Values estimated by a neural network for possibly hypothetical materials

Hf4Mg3NbFe16Sn2 (P-1) | ML-DFT-r2SCAN | plasma frequency 2.10 eV
Au2CdS2 (P21/c), neutral S vacancy, S-rich | ML-r2SCAN+rVV10 | formation energy 1.69 eV
Na$_{3}$GaO$_{3}$ (10$\bar{2}$) surface (No. 14) | ML-DFT-r2SCAN | ionization potential 4.05 eV
Pm$\bar{3}$m VIr$_{3}$(110) grown on I$\bar{4}$2d CuGaSe$_{2}$(110) | ML-r2SCAN+rVV10 (remark: this method failed a lab check) | work of separation 2.84 J/m²